Surrogate-model predictions

ML-predicted r²SCAN+rVV10 predicts that cubic InSb(110) on orthorhombic Sc2S3(001) has a work of separation of 0.37 J/m².
ML-predicted r²SCAN+rVV10 gives tetragonal SrGa4(112) on trigonal Ag2F(01-11) a work of separation of 1.64 J/m².
ML-predicted r²SCAN+rVV10 predicts that orthorhombic Cu3Sn(100) on cubic MgAl2O4(111) (remark: this method failed a lab check: work of separation) has a work of separation of 1.87 J/m².
ML-predicted r²SCAN+rVV10 predicts that tetragonal MnIr(112) on tetragonal CuAl2(101) has a work of separation of 3.87 J/m².